formula & symmetry & method & result \\
\hline
BaLa$_{2}$Se$_{4}$ & Pnma, No. 62 & ML-DFT-r2SCAN & electronic part of the relative permittivity at the r²SCAN level 6.19 \\
Zr$_{3}$Ga$_{4}$CO$_{10}$ & Cmcm, No. 63 & ML-DFT-r2SCAN & optical dielectric constant 4.49 \\
Al2Hf3GeO11 & P-1 & ML-HSE06, on the structure from r2SCAN+U & optical dielectric constant 3.86 \\
Sr$_{2}$BiGaO$_{6}$ & P1, No. 1 & ML-r2SCAN and HSE06 & optical dielectric constant 4.38 \\
BaCaMgMoO$_{6}$ & R3, No. 146 & ML-DFT-r2SCAN & electronic part of the relative permittivity at the r²SCAN level 4.44 \\
Rb$_{2}$Na$_{7}$V$_{3}$O$_{12}$ & P$\bar{1}$, No. 2 & ML-DFT-HSE06 & optical dielectric constant 2.65 \\
Ac2WO6 & P212121 & ML-DFT-HSE06 & optical dielectric constant 4.02 \\
indium sulfide iodide & P2$_{1}$/c, No. 14 & ML-DFT-HSE06 & optical dielectric constant 4.88 \\
RaSm$_{4}$Ti$_{2}$PbO$_{12}$ & Cm, No. 8 & ML-r2SCANh & optical dielectric constant 4.70 \\
Ag$_{3}$(WO$_{4}$)Cl & P$\bar{4}$3m, No. 215 & ML-DFT-HSE06 & optical dielectric constant 3.54 \\
UNbO4 & C2/m & ML-DFT-HSE06 & optical dielectric constant 6.42 \\
Ra2AsCl & I41/amd & ML-HSEsol & optical dielectric constant 5.37 \\